Compound  Symmetry  Case  Method  Remark  Result
Nb3In2Cl9  #12  In vacancy (VIn), at the chemical potential limit most favorable to the defect  ML-r2SCAN+rVV10 with HSE06 band edges  further charges may be stable  formation energy with the Fermi level at midgap -0.2 eV
Al3Hf7  #12  (510)-oriented surface  ML-r²SCAN  -  work function φ 4.2 eV
Mn2RuRhNb  P21  -  ML-r²SCAN  -  bulk modulus K 174 GPa
amorphous V0.6Si0.4O2.3/4H-SiC heterojunction  -  -  ML-r2SCAN with hybrid band edges  a learned potential made the glass; this method failed a lab check  CBO (V0.6Si0.4O2.3 minus 4H-SiC) 0.5 eV
Se5Cu2Sb  #140  neutral Sb vacancy (VSb), Sb-rich  ML-r²SCAN  -  formation enthalpy 1.6 eV
gadolinium niobate (110) (C2/c) deposited on lanthanum oxyfluoride (100) (P4/nmm)  -  -  ML-r2SCAN+rVV10 with HSE06 band edges  4f levels left out  hole barrier from GdNbO4 into LaOF -0.1 eV
Au2La5Ge2  #64  -  ML-r²SCAN  -  bulk modulus K 57 GPa
K2SeS2  #36  -  ML-r2SCAN+rVV10  -  predicted energy gap 1.3 eV
GaRhMg3  #63  (001)-oriented surface  ML-r²SCAN  -  surface energy γ 1.1 J/m²
Ba2CaSnTe4  P2/m  -  ML-r2SCAN and r2SCAN+rVV10  -  ε_∞ 7.5
Pd3As2S6  #164  (0001)-oriented surface  ML-r²SCAN  -  surface energy γ 0.1 J/m²
Co(P) alloy at 700 K  -  -  ML-r²SCAN  -  free energy of grain boundary segregation -0.9 eV
Pt3Si deposited on 3C-SiC (100)  -  -  ML-r2SCAN with HSE06 band edges  this method failed a lab check  n-type barrier height 0.6 eV
AgRb4I3  #65  -  ML-r2SCAN+rVV10  -  average electron effective mass 0.8 mₑ
VCu2NaS4  #31  -  ML-r²SCAN  -  formation energy from the elements -0.8 eV/atom
InMgY3S7  #111  -  ML-r2SCAN and HSE06  -  ε_s 17